None of the values below was calculated or measured; each is a machine-learned estimate of what the named method would yield. Some random noise has been added.

The table lists the ML-DFT (r2SCAN) work of separation (relaxed, with the impurity staying on whichever surface gives the lower energy) for the W(110)/NaF(001) boundary decorated with 6.0 atoms of C per square nanometre (remark: not checked against measurements) as 0.1 J m⁻².
ML-DFT (r2SCAN) | the Cr(110)/Ta2C(0001) stack with 1/4 ML of H between the layers (remark: not checked against measurements) | relaxed work of separation (cost per unit area of detaching the film, with the impurity on the more favourable face) | about 5.1 J m⁻²
Next is a film of In(101) on N-terminated tungsten carbide-type TaN(0001) with 7.5e14 atoms/cm² of N at the interface (remark: not checked against measurements), where ML-DFT (r2SCAN) puts the relaxed work of separation (cost per unit area of detaching the film, with the impurity on the more favourable face) at 1.2 J m⁻².
In ML-r2SCAN+rVV10, the interfacial work of separation (both surfaces relaxed, impurity retained by the one that binds it more strongly) associated with Sn(100) deposited over 13.5 atoms of B per square nanometre on W-terminated W2B(001) (remark: this method has passed no lab check, and failed one on pairs that react) is 1.4 J m⁻².
The ML-r2SCAN+rVV10 functional places the separation energy per unit area (after relaxation, impurity kept on the side that minimizes the energy) for Co(0001) on N-terminated MoN(11-20) with an amount of Cl equivalent to 3/4 ML where the two meet (remark: this method has passed no lab check, and failed one on pairs that react) at about 1.45 J m⁻².
ML-DFT (r2SCAN) predicts the impurity-modified work of separation for the Pb(111)/B-terminated TaB2(0001) stack with 1.43 ML of S between the layers (remark: not checked against measurements) to be 0.15 J m⁻².
Our ML-DFT (r2SCAN) estimate of the relaxed work of separation for an interface holding 3.2 atoms of Mn per square nanometre between Al(111) and B-terminated VB2(0001) (remark: not checked against measurements) is about 2.47 J m⁻².
The ML-r2SCAN+rVV10 value of the relaxed film-substrate work of separation for the interface between Pt(001) and HfSiO4(100) containing an amount of S equivalent to 0.20 ML (remark: this method failed a lab check: a work of adhesion's change between two substrates) is 0.44 J m⁻².
